Wherever a method is named below, the value is a machine-learned estimate of what it would give, not a calculation or measurement. Some random noise has been added.

Surrogate HSE06 puts the pair binding strength (energy by which the neutral pair lies below its separate neutral constituents) for N substituting for Se adjacent to one N atom adsorbed on the sheet in monolayer MoSe2 at 1.1 eV.
What does surrogate HSE06 give for the pair binding energy (energy of the isolated neutral defects minus that of the neutral pair) of Cl on the O sublattice with the Ca-on-Ce substitution as its nearest neighbour in CeO2 (Fm-3m)? 3.8 eV.
With exchange and correlation described by surrogate HSE06, the pair binding energy for monolayer MoTe2 with the Ru-on-Te substitution sitting right next to C occupying one Mo site (remark: all defects neutral) is 2.35 eV.
For bulk 2H-MoS2 containing Te at a site normally held by S and substitutional As on the S site as nearest neighbours, surrogate HSE06 gives the pair binding strength (energy by which the neutral pair lies below its separate neutral constituents) as 0.32 eV.
For the neutral-pair binding energy for an added Ni atom on top of the layer directly beside a vacancy on the Mo sublattice in monolayer MoTe2, the surrogate HSE06 value is 3.0 eV.
Property: defect-defect binding energy; system: a defect pair in Cu2O with an interstitial Pt atom next to a vacant Cu site (remark: all defects neutral); surrogate HSE06 value: 3.6 eV.
The table lists the surrogate HSE06 pair binding strength (energy by which the neutral pair lies below its separate neutral constituents) for wurtzite GaN with the V_N defect sitting right next to Ag occupying one Ga site as 4.9 eV.
In the case of Ca occupying one Hf site as a nearest neighbour of Cr on the Hf sublattice in HfO2 (P21/c), the pair binding energy (energy of the isolated neutral defects minus that of the neutral pair) from surrogate HSE06 is about 1.4 eV.
In surrogate HSE06, the defect-pair binding energy associated with As at a site normally held by N as a nearest neighbour of an empty N lattice site in BN (F-43m) (remark: all defects neutral) is 2.04 eV.
For an interstitial Au atom and a single H atom replacing O in adjacent positions in the monoclinic ZrO2 lattice, the surrogate HSE06 pair binding strength (energy by which the neutral pair lies below its separate neutral constituents) is about 1.00 eV.
This section concerns a pair of adjacent defects in wurtzite GaN comprising Cr at a site normally held by Ga and an interstitial Ni atom, whose pair dissociation energy (energy needed to split the neutral pair into isolated neutral defects) in surrogate HSE06 is about 1.9 eV.
For the neutral-pair binding energy for the Y_Hf substitutional defect and a single Ga atom replacing Zr in adjacent positions in the HfZrO4 (Pc) lattice, the surrogate HSE06 value is 0.2 eV.
Modelling a single O vacancy as a nearest neighbour of the Zr-on-Hf substitution in HfSiO4 with surrogate HSE06, one finds that the association energy (energy released on pairing, with all species neutral) is about 0.36 eV.
The entry for substitutional Be on the Sn site and a single Au interstitial in adjacent positions in the litharge-type SnO lattice (remark: all defects neutral) records the surrogate HSE06 defect-defect binding energy as 0.50 eV.
For the complex binding energy (sum of the two neutral formation energies minus that of the neutral pair) of zinc-blende GaAs with an interstitial Ta atom sitting right next to the F_As substitutional defect, surrogate HSE06 yields 2.2 eV.
